Surrogate-model predictions

Calculations on interstitial manganese diffusion in tetragonal stannous oxide (1+ charge state) with surrogate HSE06 yield a migration barrier of 0.57 eV.
With ML-estimated r2SCAN, we obtain for diffusion of the Sb_Ca-V_Ca complex in fluorite-type calcium difluoride (1+ charge state) a migration barrier of 2.72 eV.
With surrogate r2SCAN, we obtain for Pd migration by the interstitial mechanism in BN in F-43m (zinc-blende, charge 0) a migration barrier of 1.07 eV.
With estimated r2SCAN, we obtain for diffusion of the Sr_In-V_In complex in zinc-blende indium(III) phosphide (4- charge state) a migration barrier of 2 eV.
Calculations on Cu migration by the vacancy mechanism in In2O3 in Ia-3 (bixbyite, on In's site, paired with a vacancy of In, charge -5) with ML-r2SCAN yield a migration barrier of 1.88 eV.
With surrogate r2SCAN, we obtain for interstitial chromium diffusion in bulk 2H-tungsten(IV) selenide (2+ charge state) a migration barrier of 0.94 eV.
With ML-estimated r2SCAN, we obtain for Cd migration by the vacancy mechanism in SiC in P63mc (4H, on Si's site, paired with a vacancy of Si, charge -2) a migration barrier of 3.44 eV.
With ML-r2SCAN, we obtain for N migration by the interstitial mechanism in ZrO2 in P21/c (monoclinic, charge +1) a migration barrier of 2.36 eV.
With estimated r2SCAN, we obtain for diffusion of the Te_Ir-V_Ir complex in fcc iridium a migration barrier of 2.44 eV.
Calculations on O migration by the vacancy mechanism in TiC in Fm-3m (rock-salt, on C's site, paired with a vacancy of C) with estimated r2SCAN yield a migration barrier of 3.59 eV.
Calculations on Pt migration by the interstitial mechanism in GaP in F-43m (zinc-blende, charge 0) with ML-HSE06 yield a migration barrier of 0.69 eV.
With estimated r2SCAN, we obtain for Mo migration by the interstitial mechanism in TiO2 in I41/amd (anatase, charge +6) a migration barrier of 2.24 eV.
Calculations on interstitial manganese diffusion in ordered ferroelectric hafnium zirconate (1+ charge state) with ML-r2SCAN yield a migration barrier of 2.06 eV.
Calculations on interstitial calcium diffusion in bulk 2H-molybdenum(IV) sulfide (2+ charge state) with estimated HSE06 yield a migration barrier of 1.35 eV.
With ML-estimated r2SCAN, we obtain for interstitial arsenic diffusion in diamond-cubic elemental silicon (neutral charge state) a migration barrier of 0.26 eV.
Calculations on Br migration by the interstitial mechanism in AlAs in F-43m (zinc-blende, charge -1) with estimated r2SCAN yield a migration barrier of 1.15 eV.
With surrogate r2SCAN, we obtain for diffusion of the W_Ni-V_Ni complex in fluorite-type nickel disilicide a migration barrier of 3.11 eV.
With surrogate HSE06, we obtain for W migration by the interstitial mechanism in ZnTe in F-43m (zinc-blende, charge +3) a migration barrier of 1.47 eV.
Calculations on diffusion of the As_O-V_O complex in bixbyite yttrium(III) oxide (3+ charge state) with surrogate r2SCAN yield a migration barrier of 2.04 eV.
With ML-r2SCAN, we obtain for interstitial yttrium diffusion in corundum aluminium oxide (3+ charge state) a migration barrier of 3.91 eV.
With ML-r2SCAN, we obtain for Cr migration by the interstitial mechanism in HfO2 in P21/c (monoclinic, charge +2) a migration barrier of 2.79 eV.
With ML-predicted HSE06, we obtain for interstitial molybdenum diffusion in cuprite dicopper oxide (neutral charge state) a migration barrier of 0.9 eV.
With surrogate r2SCAN, we obtain for diffusion of the B_W-V_W complex in bcc wolfram a migration barrier of 1.79 eV.
With ML-predicted HSE06, we obtain for interstitial sodium diffusion in rock-salt magnesia (1+ charge state) a migration barrier of 1.1 eV.
Calculations on interstitial antimony diffusion in α-quartz germanium oxide (1- charge state) with ML-estimated r2SCAN yield a migration barrier of 1.17 eV.
Calculations on diffusion of the La_Co-V_Co complex in hcp cobalt metal with ML-r2SCAN yield a migration barrier of 1.48 eV.
With surrogate HSE06, we obtain for diffusion of the Cr_C-V_C complex in diamond-cubic carbon (1+ charge state) a migration barrier of 8.64 eV.
Calculations on interstitial zirconium diffusion in zinc-blende gallium(III) arsenide (4+ charge state) with estimated r2SCAN yield a migration barrier of 2.16 eV.
Calculations on diffusion of the Fe_Sc-V_Sc complex in bixbyite scandium(III) oxide (2- charge state) with ML-estimated HSE06 yield a migration barrier of 2.53 eV.
With ML-r2SCAN, we obtain for interstitial tin diffusion in orthorhombic disilicon dinitride oxide (2+ charge state) a migration barrier of 0.96 eV.
Calculations on interstitial germanium diffusion in wurtzite aluminium nitride (2- charge state) with ML-r2SCAN yield a migration barrier of 1.53 eV.
Calculations on W migration by the interstitial mechanism in ZnS in F-43m (zinc-blende, charge +1) with surrogate HSE06 yield a migration barrier of 1.05 eV.